compound  symmetry  case  functional  ionization potential (IP) [eV]
molybdenum(IV) chloride(010) surface  C2/m  -  ML-r2SCAN+rVV10  6.76
RbOH  P21/m  (10-1) surface  ML-DFT (r2SCAN)  3.94
RbSbTeSe  P1  (010) surface  ML-r2SCAN+rVV10  4.51
RbBiPo2(30-1) surface  C2  -  ML-r2SCAN+rVV10  4.39
NaCuMgTiO4(1-11) surface  P1  -  ML-r2SCAN+U+rVV10  4.36
MnV2TeO7(001) surface  P-1  -  ML-r2SCAN+U  5.12
Ba3CuU2S9(010) surface  Cm  -  ML-r2SCAN+rVV10  4.96
CsClF4(100) surface  Pmm2  -  ML-r2SCAN+rVV10  7.06